W substituting for Nb in cubic copper niobium sulfide [P4̄3m, #215] was studied in ML-r2SCAN with HSE06 band edges (remark: further charges may be stable), where its (0/-1) level relative to the valence band maximum equals 2.6 eV.
Within ML-r2SCAN with HSE06 band edges, the Ti₃SiC₂/Si (001) contact (remark: this method failed a lab check) is found to have an n-type Schottky barrier of 0.4 eV.